- monoclinic AlEr2LiGe2O9 in Pc: ML-r2SCAN (remark: 4f levels left out) predicted VBM–CBM gap 4.6 eV
- tetragonal MnHf4 in I4/m: ML-r2SCAN predicted VBM–CBM gap 0.0 eV
- rhombohedral Bi2AgTa4C2 in R3m: ML-r2SCAN predicted VBM–CBM gap 0.0 eV
- monoclinic Zn8PdRh2 in C2/m: ML-r2SCAN predicted VBM–CBM gap 0.0 eV